Surrogate-model predictions

PtCoO2 (01-12) on a ZnSe (110) substrate / surrogate r2SCAN+rVV10 (remark: this method failed a lab check: work of separation) / work of interfacial separation: 0.67 J m⁻²
In (110) on a SrMnO3 (100) substrate / surrogate r2SCAN+rVV10 (remark: this method failed a lab check: work of separation) / work of interfacial separation: 1.73 J m⁻²
Mn2Au (001) on a Pd5B2 (201) substrate / surrogate r2SCAN+rVV10 / work of interfacial separation: 3.31 J m⁻²
SrMg2Bi2 (10-11) on a MgSb2O6 (100) substrate / surrogate r2SCAN+rVV10 / work of interfacial separation: 1.13 J m⁻²
ZrIr3 (111) on a Sm (0001) substrate / surrogate r2SCAN+rVV10 / work of interfacial separation: 3.96 J m⁻²
CoPt (100) on a Bi2TeO5 (100) substrate / surrogate r2SCAN+rVV10 (remark: this method failed a lab check: work of separation) / work of interfacial separation: 1.23 J m⁻²
P4/mcc TaTe4(100) on Fm-3m Mg2Sn(110) / surrogate r2SCAN+rVV10 (remark: this method failed a lab check: work of separation) / work of interfacial separation: 0.76 J m⁻²
CdCN2 (11-20) on a CuBSe2 (101) substrate / surrogate r2SCAN+rVV10 / work of interfacial separation: 1.19 J m⁻²
Cu2SnTe3 (010) on a PtGe (101) substrate / surrogate r2SCAN+rVV10 / work of interfacial separation: 1.07 J m⁻²
Fd-3m NdPt2(110) on P63/mmc Ti3AlC2(0001) / surrogate r2SCAN+rVV10 / work of interfacial separation: 4.13 J m⁻²
P21/c Ca3WO6(010) on Pm-3m SrTiO3(110) / surrogate r2SCAN+rVV10 / work of interfacial separation: 2.61 J m⁻²
I41md NbAs(001) on I-42m V3S(110) / surrogate r2SCAN+rVV10 / work of interfacial separation: 4.06 J m⁻²
TiTc (110) on a Fe3Al2Si4 (010) substrate / surrogate r2SCAN+rVV10 / work of interfacial separation: 3.92 J m⁻²
BaPd (010) on an AuSn (0001) substrate / surrogate r2SCAN+rVV10 / work of interfacial separation: 2.08 J m⁻²
Tc (0001) on a hexagonal ZnS (0001)A [4H polytype] substrate / surrogate r2SCAN+rVV10 (remark: this method failed a lab check: work of separation) / work of interfacial separation: 1.96 J m⁻²
CoAl (111) on a Ti3Al (0001) substrate / surrogate r2SCAN+rVV10 / work of interfacial separation: 4.87 J m⁻²